face-centered cubic Rh, gold dissolved at low concentration by ML-r²SCAN → heat of solution from its element 0.79 eV
hexagonal Ti in P6_3/mmc, sulfur dissolved at low concentration by ML-r²SCAN → heat of solution from its element -1.33 eV